Estimated by a model fitted to DFT

## trigonal Ag2F(01-11)/γ-Ni(100)
ML-predicted r²SCAN+rVV10 results
interface separation energy: 2.3 J m-2

## tetragonal CuAl2(110)/rhombohedral RbHoSe2(10-11)
ML-predicted r²SCAN+rVV10 results
remark: this method failed a lab check: work of separation
interface separation energy: 0.7 J m-2

## Ni2Si(101)–Ti(0001) interface
ML-predicted r²SCAN+rVV10 results
remark: this method has passed no lab check, and failed one on pairs that react
work of interfacial separation per unit area: 4.7 J m-2

## orthorhombic Nb3B4(001)/C11b TaNi2(110)
ML-predicted r²SCAN+rVV10 results
interface separation energy: 4.5 J m-2

## P63/mmc MoTe2(0001) on I-42m Cu2ZnSiTe4(001)
ML-predicted r²SCAN+rVV10 results
interface separation energy: 0.4 J m-2

## tetragonal BaCu2O2(100)/cubic Rb2Se(111)
ML-predicted r²SCAN+rVV10 results
interface separation energy: 0.6 J m-2

## orthorhombic FeAl3Si2(100)/tetragonal AgAlSe2(101)
ML-predicted r²SCAN+rVV10 results
remark: this method failed a lab check: work of separation
interface separation energy: 1.1 J m-2

## tetragonal TaAs(001)/TiSi2(111) (Fddd)
ML-predicted r²SCAN+rVV10 results
interface separation energy: 4.1 J m-2